Machine-learning estimates:

Crystal  Symmetry  Case  Theory  Remark  Acceptor level (0/−) above E_v [eV]
As12CoFe3Lu  R-3  lutetium-on-arsenic antisite defect  ML-r²SCAN+rVV10 with HSE06 band edges  further charges may be stable  0.45